According to ML-r2SCAN meta-GGA, CuScSnS3 (Cmc21) has an ion-clamped dielectric constant (r²SCAN) of 10.1. At the ML-HSE06 hybrid DFT level, SrLa5F17 (Cm) shows a high-frequency dielectric constant ε∞ of 2.52. According to ML-r2SCAN and r2SCAN+rVV10, SrSiGe₂Se₂S (P2₁/c) has a high-frequency dielectric constant ε∞ of 8.2. At the ML-r2SCAN meta-GGA level, the bismuth copper sulfide BiCuS₂ (C2/m) shows an ion-clamped dielectric constant (r²SCAN) of 13.3. According to ML-HSE06 hybrid DFT, chromic arsenate (CrAsO₄) (I4₁/a) has a high-frequency dielectric constant ε∞ of 4.20. At the ML-HSE06 hybrid DFT level, the tin vanadium oxide SnVO₄ (I4₁md) shows a high-frequency dielectric constant ε∞ of 5.53. At the ML-HSE06 hybrid DFT level, zinc phosphinate (Zn(H₂PO₂)₂) (C2/c) shows a high-frequency dielectric constant ε∞ of 2.53. According to ML-HSE06 hybrid DFT, NaSr2ClO6 (Pbca) has a high-frequency dielectric constant ε∞ of 2.77. At the ML-HSE06 hybrid DFT level, ordered Cs₀.₅K₀.₅ClO₄ (R-3m) shows a high-frequency dielectric constant ε∞ of 2.14. At the ML-r2SCAN meta-GGA level, the calcium aluminum phosphide Ca₃Al₂P₄ (Pnnm) shows a high-frequency dielectric constant ε∞ of 7.62. At the ML-HSE06 hybrid DFT level, Ba₂La₂MgTi₃S₁₂ (P1) shows a high-frequency dielectric constant ε∞ of 7.40. According to ML-r2SCAN meta-GGA, the lanthanum tin fluoride LaSnF₇ (P2₁) has a high-frequency dielectric constant ε∞ of 2.14. At the ML-HSE06 hybrid DFT level, LiCl·2H₂O (P2₁/c) shows a high-frequency dielectric constant ε∞ of 2.22. According to ML-r2SCANh, lithium metaniobate (LiNbO₃) (P-31c) has a high-frequency dielectric constant ε∞ of 4.13. According to ML-HSE06 hybrid DFT, Ca3Nb2O8 (I41/a) has a high-frequency dielectric constant ε∞ of 3.72. At the ML-r2SCAN+U and HSE06 level, K₂FeS₂O₆ (C2/m) shows a high-frequency dielectric constant ε∞ of 2.70. According to ML-HSE06 hybrid DFT, the thallium neptunium fluoride TlNpF₅ (Immm) has a high-frequency dielectric constant ε∞ of 2.44. According to ML-HSE06 hybrid DFT, ordered Rb₀.₅K₀.₅MgP (P4mm) has a high-frequency dielectric constant ε∞ of 5.43. At the ML-r2SCAN and r2SCAN+rVV10 level, ordered In₀.₇₅Ga₀.₂₅GeHSe₄ (P2₁/c) shows a high-frequency dielectric constant ε∞ of 6.00. According to ML-r2SCAN meta-GGA, the sodium zirconium oxide Na₄Zr₃O₈ (P4₁32) has a high-frequency dielectric constant ε∞ of 3.36. At the ML-HSE06 hybrid DFT level, the potassium beryllium arsenide KBeAs (P4/nmm) shows a high-frequency dielectric constant ε∞ of 6.04. According to ML-r2SCAN meta-GGA, Li₃TaNb₂Al₆N₁₂ (P-1) has an ion-clamped dielectric constant (r²SCAN) of 5.42. According to ML-r2SCAN+U and HSE06, the strontium chromium tantalum oxide Sr₂CrTaO₆ (C2/m) has a high-frequency dielectric constant ε∞ of 4.40. At the ML-r2SCAN meta-GGA level, the silver bismuth ruthenium oxide AgBiRuO₄ (P-1) shows a high-frequency dielectric constant ε∞ of 9.5. At the ML-r2SCAN meta-GGA level, Li₇P₃S₁₁ (P-1) shows a high-frequency dielectric constant ε∞ of 3.93. At the ML-HSE06 hybrid DFT level, CsCuSiS3 (P21) shows a high-frequency dielectric constant ε∞ of 3.99. At the ML-r2SCAN meta-GGA level, BaCa₂BeCO₆ (I-42m) shows an ion-clamped dielectric constant (r²SCAN) of 3.32. At the ML-HSE06 hybrid DFT level, the potassium thorium molybdenum oxide K₈ThMo₆O₂₄ (I4₁/amd) shows a high-frequency dielectric constant ε∞ of 2.75. According to ML-HSE06, on the structure from r2SCAN+rVV10, the magnesium zinc phosphide Mg₂ZnP₂ (P3m1) has an ε∞ (HSE06) of 9.1. According to ML-r2SCAN meta-GGA, indium oxide fluoride (InOF) (P2₁/c) has a high-frequency dielectric constant ε∞ of 3.41. At the ML-r2SCAN0 level, BaGeAs2O6 (Pa-3) shows a high-frequency dielectric constant ε∞ of 3.31. According to ML-HSE06 hybrid DFT, SrMnO2 (Cmc21) has a high-frequency dielectric constant ε∞ of 3.76.